formula; theory; remark; electron tunneling barrier [eV]
a-ZrO2 on a Ga2AsP substrate; ML-r2SCAN with hybrid band edges; "a learned potential made the glass; this method failed a lab check"; 1.06